Properties predicted by machine learning for materials that may not exist (not first-principles results)

[ML-r2SCAN+U] BHO9P2RbV in No. 14: shear modulus = 31.6 GPa
[ML-r2SCAN+rVV10 with HSE06 band edges] Ru(10-11) contact to 1L-ZrNCl (remark: this method failed a lab check): electron barrier = 0.08 eV